# Surrogate-model predictions for materials that may not exist (not first-principles results)

With ML-r²SCAN+rVV10, we obtain for cubic Sc₄Ge₃ in #220 a modulus of elasticity in shear of 59 GPa. With ML-r²SCAN, we obtain for triclinic Pt₂Cu₂O₂TeSe in #1 (remark: without LO-TO splitting) a highest optical phonon frequency at Γ of 568 cm^-1. With ML-GW (G0W0 from HSE06), we obtain for orthorhombic Mg₄Zn₂Se₃SO₂ in #23 an estimated electronic band gap of 4.1 eV. With ML-HSE, we obtain for rhombohedral Tl₃Au₅S₄ in #166 a heat of formation of -0.2 eV/atom.